Estimated by a model fitted to DFT

Compound	Case	Theory	Binding energy of the complex formed via Ag_Cd(-1) + v_Cd(0) → Ag_Cd–v_Cd(-1) [eV]
zinc-blende CdTe	vacant cadmium site beside silver on the cadmium site	ML-predicted HSE06	0.22